Surrogate-model predictions

crystal	case	method	remark	result
beta-SiC	C on Si's site next to Te on Si's site	surrogate HSE06	-	association energy for C_Si(0) + Te_Si(+2) + e⁻ → C_Si–Te_Si(+1) 0.35 eV
monoclinic HfO2	arsenic substituting for hafnium next to substitutional barium on the hafnium sublattice	ML-HSE06	shallow levels aren't counted	ε(-3/-5) referenced to the valence band edge 5.35 eV